A fitted model's guesses:

[ML-r2SCAN+U] Ge1 Mn1 O6 Rh1 (P42nm): formation energy per atom = -1.55 eV/atom
[ML-r2SCAN] Ca1 Hf2 O6 Pd1 (Cmmm): high-frequency dielectric constant ε∞ = 5.19
[ML-r2SCAN+rVV10] Ir(001) on WO2(100) (tugarinovite structure) (remark: this method failed a lab check): work of separation (WoS) = 2.70 J/m2
[an ML model of a learned potential] glassy GeSiTe (atomic ratio Ge:Si:Te = 51:4:45): dens. = 5.18 g/cm³